ML-r2SCAN+rVV10 gives amorphous Si53N29O7H11 (at.%, 2.185 g/cc) (remark: a learned potential made the glass) a formation energy of -0.70 eV/atom.
ML-r2SCAN+rVV10 gives amorphous (TiO2)0.802(Ta2O5)0.198 (remark: a learned potential made the glass) a formation energy of -3.19 eV/atom.